Surrogate-model predictions for possibly hypothetical materials (not simulated directly):

Calculations on V2Nd3BaK3O12 (space group P-1) with ML-DFT (r2SCAN) yield a F_vib including zero-point energy at 1000 K of -281 meV atom⁻¹.